{"formula": "Zr5Ge3/Si(001) stack", "xc": "ML-r2SCAN", "energy per unit interface area [J m⁻²]": 0.5}
{"formula": "Zr5Pb3/ZnO(000-1) stack", "xc": "ML-r2SCAN", "energy per unit interface area [J m⁻²]": -3.1}
{"formula": "PtSi on H-terminated diamond(001)", "xc": "ML-r2SCAN", "energy per unit interface area [J m⁻²]": 1.5}
{"formula": "Er5Si3/AlN(10-10) stack", "xc": "ML-r2SCAN", "energy per unit interface area [J m⁻²]": 1.5}
{"formula": "VH2/InAs(001) stack", "xc": "ML-r2SCAN", "energy per unit interface area [J m⁻²]": 1.2}
{"formula": "Ni2Ga3 on BP(001)", "xc": "ML-r2SCAN", "energy per unit interface area [J m⁻²]": 1.4}
{"formula": "HfAl3 on AlGaAs2(001)", "xc": "ML-r2SCAN", "energy per unit interface area [J m⁻²]": 0.9}
{"formula": "Sn/BeTe(110) stack", "xc": "ML-r2SCAN", "energy per unit interface area [J m⁻²]": 0.5}
{"formula": "Cr3Ga on InP(001)", "xc": "ML-r2SCAN", "energy per unit interface area [J m⁻²]": 1.1}
{"formula": "ScB2/BeTe(110) stack", "xc": "ML-r2SCAN", "energy per unit interface area [J m⁻²]": 0.9}
{"formula": "ScGa on H-terminated diamond(111)", "xc": "ML-r2SCAN", "energy per unit interface area [J m⁻²]": 0.3}
{"formula": "Er3Si5 on GaN(0001)", "xc": "ML-r2SCAN", "energy per unit interface area [J m⁻²]": 0.1}
{"formula": "Ni2P/AlN(000-1) stack", "xc": "ML-r2SCAN", "energy per unit interface area [J m⁻²]": 1.8}
{"formula": "MoIr3/GaP(001) stack", "xc": "ML-r2SCAN", "energy per unit interface area [J m⁻²]": 1.2}
{"formula": "GdB2/GaSb(110) stack", "xc": "ML-r2SCAN", "energy per unit interface area [J m⁻²]": 0.4}
{"formula": "Nb2Se/Si(001) stack", "xc": "ML-r2SCAN", "energy per unit interface area [J m⁻²]": 0.7}
{"formula": "Au3In/CdZnTe2(110) stack", "xc": "ML-r2SCAN", "energy per unit interface area [J m⁻²]": 0.4}
{"formula": "Hf2Pd on CdZnTe2(110)", "xc": "ML-r2SCAN", "energy per unit interface area [J m⁻²]": 0.5}
{"formula": "V4As3 on c-BN(001)", "xc": "ML-r2SCAN", "energy per unit interface area [J m⁻²]": 4.2}
{"formula": "Ni2B/O-terminated diamond(111) stack", "xc": "ML-r2SCAN", "energy per unit interface area [J m⁻²]": -3.2}
{"formula": "ReSi/4H-SiC(000-1) stack", "xc": "ML-r2SCAN", "energy per unit interface area [J m⁻²]": 1.9}
{"formula": "Er2Pt on F-terminated diamond(001)", "xc": "ML-r2SCAN", "energy per unit interface area [J m⁻²]": -2.9}
{"formula": "WN/InAlAs2(110) stack", "xc": "ML-r2SCAN", "energy per unit interface area [J m⁻²]": -1.2}
{"formula": "K on 4H-SiC(0001)", "xc": "ML-r2SCAN", "energy per unit interface area [J m⁻²]": 2.3}